Calculated results with some random noise added

approximate HSE06 gives Au_int in charge state +1 in C (Fd-3m) (diamond-cubic) a long-range migration barrier (in all three dimensions) of 5.03 eV.

approximate r2SCAN gives diffusing K interstitials with charge +1 in Ge (diamond-cubic) a rate-limiting migration barrier (in all three dimensions) of 1.16 eV.

approximate r2SCAN predicts that Ga interstitial with charge +1 in BeO (wurtzite) has a migration barrier (within the (0 0 1) plane) of 1.37 eV.

approximate HSE06 predicts that Cu(i) in charge state +1 in SiC (3C) has a rate-limiting migration barrier (in all three dimensions) of 1.76 eV.

approximate HSE06 predicts that Mn migration by the interstitial mechanism in GaSb (F-43m) (zinc-blende, charge +2, unpaired electrons: 5) has a kinetic barrier to long-range diffusion (in all three dimensions) of 0.46 eV.

approximate HSE06 gives interstitially diffusing Ca in charge state +2 in GaAs (zinc-blende) a migration barrier (in all three dimensions) of 1.61 eV.

approximate r2SCAN gives interstitially diffusing Br, q = -1 in BN (F-43m) (zinc-blende) a kinetic barrier to long-range diffusion (in all three dimensions) of 3.93 eV.

approximate HSE06 predicts that interstitially diffusing Si in charge state 0 in WS2 (bulk 2H) has a diffusion barrier (within the (0 0 1) plane) of 0.61 eV.

approximate HSE06 predicts that interstitial B atoms with charge -1 in hexagonal La2O3 (unpaired electrons: 2) (remark: If the spin changes on the way, to 0 unpaired electrons, the barrier in r2SCAN could be as low as 1.32 eV; If the spin changes on the way, to 0 unpaired electrons, the barrier in HSE06 could be as low as 1.39 eV) has an activation energy for migration (within the (0 0 1) plane) of 2.1 eV.

approximate HSE06 gives Al_int with charge +3 in wurtzite GaN a migration barrier (within the (0 0 1) plane) of 1.18 eV.

approximate HSE06 predicts that Mo atom at an interstitial site [+2] in CaF2 (fluorite-type) (remark: r2SCAN's barrier changed by -0.50 eV from the smaller supercell to the larger, so it may not be converged in the cell's size; The program warned of excitonic_instability at the lowest form or on the highest hop, so an electronic state may not be the lowest; At the highest saddle the closed shell isn't the lowest electronic state; If the spin changes on the way, to 2 unpaired electrons, the barrier in r2SCAN in the smaller cell could be as low as 3.77 eV; If the spin changes on the way, to 4 unpaired electrons, the barrier in r2SCAN could be as low as 2.74 eV; If the spin changes on the way, to 4 unpaired electrons, the barrier in HSE06 could be as low as 2.74 eV) has an energy barrier for diffusion (excluding formation) (in all three dimensions) of 4.01 eV.

approximate HSE06 predicts that Zn migration by the interstitial mechanism in GeO2 (P42/mnm) (rutile, charge +2) has a kinetic barrier to long-range diffusion (along [0 0 1]) of 0.05 eV.

approximate r2SCAN gives the -2 state of Mg-site Zn with an adjacent Mg vacancy in rock-salt MgO (remark: 1 of the search's elastic bands or relaxations gave no result, which could hide a lower path) a kinetic barrier to long-range diffusion (in all three dimensions) of 1.97 eV.

approximate r2SCAN predicts that Au(i), q = -1 in orthorhombic YF3 has a migration energy (in all three dimensions) of 0.75 eV.

approximate HSE06 predicts that interstitial Si, q = +2 in BAs (zinc-blende) (remark: In r2SCAN a form with the displaced host atom further from the guest, or the host further rearranged, lies up to 0.8 eV below the lowest compact form) has a kinetic barrier to long-range diffusion (in all three dimensions) of 1.69 eV.

approximate r2SCAN predicts that Ru_Ni–V_Ni pair in NiSi (orthorhombic) has a kinetic barrier to long-range diffusion (along [1 0 0]) of 2.51 eV.

approximate r2SCAN gives vacancy-assisted Sn on Al sites (with V_Al) with charge -2 in Al2O3 (R-3c) (corundum) (remark: 1 of the search's elastic bands or relaxations gave no result, which could hide a lower path) an activation energy for migration (within the (0 0 1) plane) of 2.01 eV.

approximate r2SCAN gives interstitial antimony diffusion in TiO2 (P42/mnm) (rutile, charge +5) (remark: r2SCAN's barrier changed by -0.58 eV from the smaller supercell to the larger, so it may not be converged in the cell's size) a long-range migration barrier (within the (0 0 1) plane) of 1.47 eV.

approximate r2SCAN gives S_O + V_O complex in charge state +2 in SiO2 (α-quartz) (remark: r2SCAN's barrier changed by +0.54 eV from the smaller supercell to the larger, so it may not be converged in the cell's size; The r2SCAN search in 72 sites also met a path whose top is at only about 2.7 eV; The lowest form's or the saddle's largest moves, in the smaller cell and then in HSE06, add up to over 0.8 Å, so HSE06's value is less sure) a migration energy (in all three dimensions) of 3.34 eV.

approximate r2SCAN predicts that mobile interstitial P, q = +5 in wurtzite ZnO (remark: r2SCAN's barrier changed by +0.45 eV from the smaller supercell to the larger, so it may not be converged in the cell's size; In r2SCAN another form that isn't compact lies up to 0.2 eV below the one that the barrier counts from) has a migration barrier (in all three dimensions) of 2.18 eV.

approximate r2SCAN predicts that Si_Ti–V_Ti pair in Ti (hcp) has a kinetic barrier to long-range diffusion (within the (0 0 1) plane) of 1.11 eV.

approximate r2SCAN gives interstitial W in charge state 0 in zinc-blende ZnS (remark: The program warned of excitonic_instability at the lowest form or on the highest hop, so an electronic state may not be the lowest; At the highest saddle the closed shell isn't the lowest electronic state; If the spin changes on the way, to 4 unpaired electrons, the barrier in r2SCAN could be as low as 0.61 eV; If the spin changes on the way, to 4 unpaired electrons, the barrier in HSE06 could be as low as 0.64 eV; If the spin changes on the way, to 2 unpaired electrons, the barrier in r2SCAN in the smaller cell could be as low as 0.98 eV) a rate-limiting migration barrier (in all three dimensions) of 1.26 eV.

approximate r2SCAN gives substitutional Se on the As sublattice diffusing with a As vacancy [-2] in zinc-blende AlAs a migration barrier (in all three dimensions) of 2.91 eV.

approximate HSE06 predicts that the -1 state of H in interstitial configuration in zinc-blende CdTe has a migration barrier (in all three dimensions) of 0.68 eV.

approximate HSE06 gives Hf on In moving with a neighbouring V_In carrying total charge -2 in In2O3 (Ia-3) (bixbyite) a long-range migration barrier (in all three dimensions) of 2.6 eV.

approximate r2SCAN gives O on interstitial sites in the 0 charge state in β-Si3N4 an energy barrier for diffusion (excluding formation) (along [0 0 1]) of 0.82 eV.

approximate r2SCAN predicts that In_Sn bound to a nearest-neighbour Sn vacancy in the -5 charge state in SnO2 (P42/mnm) (rutile) (remark: r2SCAN's barrier changed by -0.46 eV from the smaller supercell to the larger, so it may not be converged in the cell's size; The guest and the vacancy have formal charges of one sign, so they may repel, and be kept together only by the definition) has a migration energy (in all three dimensions) of 2.13 eV.

approximate r2SCAN gives the +1 state of Br_int in SnO (P4/nmm) (tetragonal) an energy barrier for diffusion (excluding formation) (within the (0 0 1) plane) of 1.08 eV.

approximate r2SCAN gives substitutional Mg on the Zn sublattice diffusing with a Zn vacancy carrying total charge -2 in ZnTe (F-43m) (zinc-blende) a long-range migration barrier (in all three dimensions) of 1.43 eV.